Machine-learning estimates, not calculations

ZrB2(10-11)/tetragonal GeO2(110)
functional: estimated r²SCAN+rVV10
remark: this method failed a lab check: work of separation
ideal work of separation: 1.71 J m-2

Pm-3m TiTc(100) on P-4m2 Si3Ge(112) [diamond structure (110)]
functional: estimated r²SCAN+rVV10
remark: this method failed a lab check: work of separation
ideal work of separation: 5.17 J m-2

P-6m2 MoP(0001) on R-3 MgTiO3(0001)
functional: estimated r²SCAN+rVV10
remark: this method failed a lab check: work of separation
ideal work of separation: 1.54 J m-2

tetragonal YSi2(103)/V3B4(001)
functional: estimated r²SCAN+rVV10
ideal work of separation: 3.58 J m-2

Zr5Al3C(0001)/Mo2GaC(0001)
functional: estimated r²SCAN+rVV10
ideal work of separation: 4.89 J m-2

Cs(110)/GdNbO4(010)
functional: estimated r²SCAN+rVV10
remark: this method failed a lab check: work of separation
ideal work of separation: 0.79 J m-2

ZrO2(210) (polar orthorhombic hafnia structure) covered by Al(001)
functional: estimated r²SCAN+rVV10
remark: this method failed a lab check: a work of adhesion's change between two substrates
ideal work of separation: 1.24 J m-2

Pm-3m ScAl3(111) on Cmcm Ca3VN3(010)
functional: estimated r²SCAN+rVV10
remark: this method failed a lab check: work of separation
ideal work of separation: 1.34 J m-2

CuZn(110) on Pd-ended PdCoO2(0001) (delafossite structure)
functional: estimated r²SCAN+rVV10
remark: this method has passed no lab check, and failed one on pairs that react
ideal work of separation: 4.26 J m-2

Cu(110)/BeF2(10-10)
functional: estimated r²SCAN+rVV10
remark: this method failed a lab check: work of separation
ideal work of separation: 0.58 J m-2

NbIr(100)/Ta(110)
functional: estimated r²SCAN+rVV10
ideal work of separation: 5.74 J m-2

WSi2(001) (molybdenum disilicide structure) covered by Re(0001)
functional: estimated r²SCAN+rVV10
remark: this method has passed no lab check, and failed one on pairs that react
ideal work of separation: 4.67 J m-2

Rh(100)/KTbS2(10-14)
functional: estimated r²SCAN+rVV10
remark: this method failed a lab check: work of separation
ideal work of separation: 1.86 J m-2

SrPd5(10-10)/Ni3Sn4(100)
functional: estimated r²SCAN+rVV10
ideal work of separation: 3.39 J m-2

Nb3Al2C(100)/Bi2Ir2O7(100)
functional: estimated r²SCAN+rVV10
ideal work of separation: 4.79 J m-2

P6/mmm YCu5(11-21) on I-42d CuAlS2(101)
functional: estimated r²SCAN+rVV10
remark: this method failed a lab check: work of separation
ideal work of separation: 1.64 J m-2